1. Si$_{36}$Ti$_{64}$ glass: ML-r2SCAN meta-GGA (remark: a learned potential made the glass; the modulus is about 15% above a fully relaxed glass's) modulus of elasticity 153 GPa
2. amorphous As$_{20}$In$_{22}$S$_{58}$: ML-r2SCAN+rVV10 (remark: a learned potential made the glass) modulus of elasticity 28 GPa
3. amorphous HfO$_{2}$-SiO$_{2}$-Al$_{2}$O$_{3}$-ZrO$_{2}$ (27.5 mol% SiO$_{2}$, 7.4 mol% ZrO$_{2}$ and 5.8 mol% Al$_{2}$O$_{3}$, balance HfO$_{2}$): ML-r2SCAN+rVV10 (remark: a learned potential made the glass) modulus of elasticity 121 GPa
4. amorphous In$_{0.59}$Zn$_{0.41}$O$_{1.295}$: ML-r2SCAN+rVV10 (remark: a learned potential made the glass) modulus of elasticity 103 GPa
5. amorphous S$_{39}$Te$_{59}$Ti$_{2}$: ML-r2SCAN+rVV10 (remark: a learned potential made the glass) modulus of elasticity 18 GPa
6. amorphous B$_{2}$O$_{3}$-Na$_{2}$O-P$_{2}$O$_{5}$ (24 mol% Na$_{2}$O and 24 mol% P$_{2}$O$_{5}$, balance B$_{2}$O$_{3}$): ML-r2SCAN+rVV10 (remark: a learned potential made the glass) modulus of elasticity 39 GPa
7. amorphous B$_{26}$Ca$_{42}$Si$_{20}$Zr$_{12}$: ML-r2SCAN meta-GGA (remark: a learned potential made the glass; the modulus is about 15% above a fully relaxed glass's) modulus of elasticity 44 GPa
8. amorphous TiO$_{2}$-La$_{2}$O$_{3}$-Ta$_{2}$O$_{5}$ (27.7 mol% La$_{2}$O$_{3}$ and 7.4 mol% Ta$_{2}$O$_{5}$, balance TiO$_{2}$): ML-r2SCAN+rVV10 (remark: a learned potential made the glass) modulus of elasticity 97 GPa
9. amorphous Ta69Y20Ge11 oxide: ML-r2SCAN+rVV10 (remark: a learned potential made the glass) modulus of elasticity 93 GPa
10. amorphous Ba$_{0.72}$Zr$_{0.28}$O$_{x}$N$_{y}$ (N/(N+O) = 0.4): ML-r2SCAN+rVV10 (remark: a learned potential made the glass) modulus of elasticity 44 GPa
11. amorphous Co55Ti25Si12Ga8 oxide: ML-r2SCAN+rVV10 (remark: a learned potential made the glass) modulus of elasticity 100 GPa
12. amorphous AlO$_{x}$N$_{y}$ (N/(N+O) = 0.17): ML-r2SCAN+rVV10 (remark: a learned potential made the glass) modulus of elasticity 177 GPa
13. amorphous Ta$_{0.92}$Bi$_{0.08}$O$_{2.42}$: ML-r2SCAN+rVV10 (remark: a learned potential made the glass) modulus of elasticity 88 GPa
14. amorphous Fe77B8Co15: ML-r2SCAN meta-GGA (remark: a learned potential made the glass; the modulus is about 15% above a fully relaxed glass's) modulus of elasticity 155 GPa
15. amorphous Se$_{93}$Sr$_{7}$: ML-r2SCAN+rVV10 (remark: a learned potential made the glass) modulus of elasticity 13 GPa
16. amorphous Sb$_{27}$Se$_{9}$Te$_{64}$: ML-r2SCAN+rVV10 (remark: a learned potential made the glass) modulus of elasticity 21 GPa